These notes report only estimates from a machine-learned model of what the named methods would give, not calculations or measurements. Some random noise has been added.

If surrogate DFT-r2SCAN is used for Bi occupying one Si site at the interface of VRh on Si(100) (remark: an idealized interface), the resulting dopant segregation energy is -1.1 eV.
Surrogate DFT-HSE06 | one Nb atom in an interstitial position added to a cluster of one Sb substituted next to a vacancy in diamond cubic elemental silicon | incremental binding energy (separate cluster and interstitial minus the combined complex, all neutral) | 2.5 eV
In surrogate DFT-HSE06, the binding energy (positive if they attract) (between neutral defects) associated with substitutional Ge on the Mo site paired with substitutional Te on the S site (GeMo–TeS) in 2H-molybdenum disulfide is -0.1 eV.
The E_b for neutral pair from neutral constituents (> 0 is attractive) obtained with surrogate DFT-HSE06 for Br on Ge's site next to Cr on Si's site in zinc-blende SiGe (F-43m, an ordered alloy) is about 2.0 eV.
In surrogate DFT-HSE06, the association energy (isolated defects minus complex) for neutral pair from neutral constituents associated with Te on O's site next to interstitial Pd in rutile GeO2 (P42/mnm) is about 0.5 eV.
At the surrogate DFT-r2SCAN level, the segregation energy (dopant energy at the best interface site minus that inside the semiconductor) for Co at an interstitial site at the plane of contact between PdGe and Ge(111) (remark: an idealized interface) is about -2.6 eV.
[surrogate r²SCAN+rVV10] The relaxed work of separation (impurity left on the energetically preferred surface) for CuAu(101)/TiSi<sub>2</sub>(010) (C49 type) with Cl at 5.6 atoms per nm² between film and substrate (remark: this method has passed no lab check, and failed one on pairs that react) is 0.72 J/m2.
The separation energy per unit area (after relaxation, impurity kept on the side that minimizes the energy) obtained with surrogate r²SCAN+rVV10 for the interface between Fe(110) and MnP-structured NiGe(011) containing 4.7e14 atoms/cm² of N (remark: this method has passed no lab check, and failed one on pairs that react) is about 2.4 J/m2.
In this work, the pair dissociation energy (energy needed to split the neutral pair into isolated neutral defects) for a defect pair in WS<sub>2</sub> monolayer with B occupying one W site next to a vacancy on the S sublattice at the surrogate DFT-HSE06 level is 1.62 eV.
If you need the binding energy (positive if they attract) (between neutral defects) for a substitutional Ag impurity at the Ge site complexed with a substitutional Ta impurity at the Ge site in zincblende GeSi (F-43m, alloy in an ordered configuration), surrogate DFT-HSE06 gives about 0.8 eV.
The association energy for neutral pair from neutral constituents (> 0 is attractive) obtained with surrogate DFT-HSE06 for the Na_Ge–Bi_Ge pair in zinc blende SiGe (an ordered alloy) is 2.3 eV.
In surrogate DFT-r2SCAN, the relaxed interfacial work of separation associated with the TiAl(101)/Ti-terminated Mn5Si3-structured Ti<sub>5</sub>Si<sub>3</sub>(10-11) junction incorporating 4.9e14 S atoms per square centimetre (remark: not checked against measurements) is 1.30 J/m2.
The value we adopt for the surrogate r²SCAN+rVV10 work of separation after relaxation of an interface holding C at 7.7 atoms per nm² between Cu(111) and rutile-structured RuO<sub>2</sub>(110) (remark: this method has passed no lab check, and failed one on pairs that react) is about 1.98 J/m2.
The surrogate DFT-HSE06 pairing energy (neutral pair from neutral constituents, > 0 is attractive) for beryllium-site palladium complexed with beryllium-site zinc in wurtzite BeO is 1.30 eV.
For reference, the surrogate r²SCAN+rVV10 impurity-modified work of separation for Hf-terminated orthorhombic perovskite-structured SrHfO<sub>3</sub>(101) coated with CuPd(110), with N at a dose of 9.0e14 cm^-2 at the boundary (remark: this method failed a lab check: a work of adhesion's change between two substrates) is 0.28 J/m2.
[surrogate DFT-r2SCAN] The segregation energy (best interface site versus semiconductor bulk, negative values favour pile-up) for the Be_Si substitutional defect in the interfacial region of V<sub>3</sub>Sn (relaxed from COD 1540204)/Si(110) (remark: an idealized interface) is -2.0 eV.
The short answer is that the surrogate DFT-r2SCAN relaxed film-substrate work of separation for Ru(0001) deposited over an amount of F equivalent to 1/2 ML on B-type pentoxide-structured Ta<sub>2</sub>O<sub>5</sub>(100) (remark: not checked against measurements) is 0.4 J/m2.
